BaCrN2 (P4/nmm, #129), (001) face; ML-r2SCAN; E_vac − E_F: 1.92 eV
TiReGe3 (Cmcm), (151) surface; ML-PBEsol; E_vac − E_F: 4.45 eV
Al2Au3Be10Ga4Sn2 (C2/m, #12), (20-1) face; ML-r2SCAN; E_vac − E_F: 4.47 eV
C2Nb2Ti (Immm, #71), (101) face; ML-PBEsol; E_vac − E_F: 3.66 eV
Au3Rb2 (Immm, #71), (001) face; ML-r2SCAN; E_vac − E_F: 1.46 eV
OsB4 (Pnnm), (010) surface; ML-r2SCAN; E_vac − E_F: 5.17 eV
Cd3Ru (I4/mmm, #139), (213) face; ML-r2SCAN; E_vac − E_F: 4.12 eV
OsRe3TmZr (P-6m2, #187), (11-20) face; ML-r2SCAN; E_vac − E_F: 4.05 eV